A fitted model's guesses for real and hypothetical materials.

We ran ML-HSE06 with spin–orbit coupling on the Ge/Zn₀.₅Mg₀.₅S₀.₈₇₅Te₀.₁₂₅ interface on Si₀.₅Ge₀.₅(001) (remark: this method failed a lab check) and found that its VBM of Ge relative to Zn₀.₅Mg₀.₅S₀.₈₇₅Te₀.₁₂₅ is 1.96 eV.

When the Si₁₋ₓGeₓ (x = 0.65625)/Ge₁₋ₓSnₓ (x = 0.03125) interface on Si₀.₇₅Ge₀.₂₅(001) is calculated with ML-HSE06 with spin–orbit coupling (remark: this method failed a lab check), the VBM of Si₀.₃₄₃₇₅Ge₀.₆₅₆₂₅ relative to Ge₀.₉₆₈₇₅Sn₀.₀₃₁₂₅ is -0.44 eV.

We ran ML-HSE06 with spin–orbit coupling on the Zn₀.₁₈₇₅Mg₀.₈₁₂₅S₀.₀₆₂₅Se₀.₉₃₇₅/GaAs₁₋ₓSbₓ (x = 0.75) interface on InP(110) (remark: this method failed a lab check) and found that its VBM of Zn₀.₁₈₇₅Mg₀.₈₁₂₅S₀.₀₆₂₅Se₀.₉₃₇₅ relative to GaAs₀.₂₅Sb₀.₇₅ is -2.35 eV.

We ran ML-HSE06 with spin–orbit coupling on the CdS₁₋ₓSeₓ (x = 0.8125)/HgₓMg₁₋ₓSe (x = 0.5) interface on GaSb(110) (remark: this method failed a lab check) and found that its VBM of CdS₀.₁₈₇₅Se₀.₈₁₂₅ relative to Hg₀.₅Mg₀.₅Se is -0.02 eV.

We ran ML-HSE06 with spin–orbit coupling on the InₓGa₁₋ₓAs (x = 0.75)/AlₓGa₁₋ₓAs (x = 0.9375) interface on In₀.₃₁₂₅Al₀.₆₈₇₅As(110) (remark: this method failed a lab check) and found that its VBM of In₀.₇₅Ga₀.₂₅As relative to Al₀.₉₃₇₅Ga₀.₀₆₂₅As is 0.62 eV.

We ran ML-HSE06 with spin–orbit coupling on In0.625Ga0.375As/In0.25Al0.375Ga0.375Sb on InP(001) (remark: this method failed a lab check) and found that its VBM of In₀.₆₂₅Ga₀.₃₇₅As relative to In₀.₂₅Al₀.₃₇₅Ga₀.₃₇₅Sb is -0.77 eV.

We ran ML-HSE06 with spin–orbit coupling on the AlₓGa₁₋ₓAs (x = 0.875)/Hg₀.₅₆₂₅Zn₀.₄₃₇₅S₀.₈₁₂₅Te₀.₁₈₇₅ interface on In₀.₂₅Al₀.₇₅As(001) (remark: this method failed a lab check) and found that its VBM of Al₀.₈₇₅Ga₀.₁₂₅As relative to Hg₀.₅₆₂₅Zn₀.₄₃₇₅S₀.₈₁₂₅Te₀.₁₈₇₅ is 0.17 eV.

We ran ML-HSE06 with spin–orbit coupling on the CdS₁₋ₓTeₓ (x = 0.375)/ZnₓMg₁₋ₓTe (x = 0.5625) interface on GaSb(110) (remark: this method failed a lab check) and found that its VBM of CdS₀.₆₂₅Te₀.₃₇₅ relative to Zn₀.₅₆₂₅Mg₀.₄₃₇₅Te is -0.27 eV.

We ran ML-HSE06 with spin–orbit coupling on the CdS₁₋ₓSeₓ (x = 0.6875)/In₀.₁₈₇₅Al₀.₈₁₂₅As₀.₀₆₂₅P₀.₉₃₇₅ interface on Hg₀.₄₃₇₅Mg₀.₅₆₂₅Se(110) (remark: this method failed a lab check) and found that its VBM of CdS₀.₃₁₂₅Se₀.₆₈₇₅ relative to In₀.₁₈₇₅Al₀.₈₁₂₅As₀.₀₆₂₅P₀.₉₃₇₅ is -0.53 eV.

We ran ML-HSE06 with spin–orbit coupling on the HgₓMg₁₋ₓTe (x = 0.625)/MgTe interface on CdTe(001) (remark: this method failed a lab check) and found that its VBM of Hg₀.₆₂₅Mg₀.₃₇₅Te relative to MgTe is 0.75 eV.

We ran ML-HSE06 with spin–orbit coupling on In0.1875Al0.8125N/Al0.0625Ga0.9375N on Al0.5Ga0.5N(0001) (remark: this method failed a lab check) and found that its VBM of In₀.₁₈₇₅Al₀.₈₁₂₅N relative to Al₀.₀₆₂₅Ga₀.₉₃₇₅N is -0.26 eV.

When GaAs0.0625Sb0.9375/In0.375Ga0.625As0.5Sb0.5 on GaSb(001) is calculated with ML-HSE06 with spin–orbit coupling (remark: this method failed a lab check), the VBM of GaAs₀.₀₆₂₅Sb₀.₉₃₇₅ relative to In₀.₃₇₅Ga₀.₆₂₅As₀.₅Sb₀.₅ is 0.18 eV.

When the AlSb/In₀.₃₇₅Al₀.₆₂₅As₀.₁₈₇₅Sb₀.₈₁₂₅ interface on InP₀.₆₈₇₅Sb₀.₃₁₂₅(001) is calculated with ML-HSE06 with spin–orbit coupling (remark: this method failed a lab check), the VBM of AlSb relative to In₀.₃₇₅Al₀.₆₂₅As₀.₁₈₇₅Sb₀.₈₁₂₅ is -0.15 eV.

We ran ML-HSE06 with spin–orbit coupling on the AlN/In₀.₃₁₂₅Al₀.₃₁₂₅Ga₀.₃₇₅N interface on GaN(0001) (remark: this method failed a lab check) and found that its VBM of AlN relative to In₀.₃₁₂₅Al₀.₃₁₂₅Ga₀.₃₇₅N is -0.66 eV.

We ran ML-HSE06 with spin–orbit coupling on In0.875Ga0.125As/Si0.15625Ge0.84375 on GaP(110) (remark: this method failed a lab check) and found that its VBM of In₀.₈₇₅Ga₀.₁₂₅As relative to Si₀.₁₅₆₂₅Ge₀.₈₄₃₇₅ is -0.05 eV.

When the InₓGa₁₋ₓSb (x = 0.1875)/GaAs₁₋ₓSbₓ (x = 0.1875) interface on InAs(110) is calculated with ML-HSE06 with spin–orbit coupling (remark: this method failed a lab check), the VBM of In₀.₁₈₇₅Ga₀.₈₁₂₅Sb relative to GaAs₀.₈₁₂₅Sb₀.₁₈₇₅ is 0.32 eV.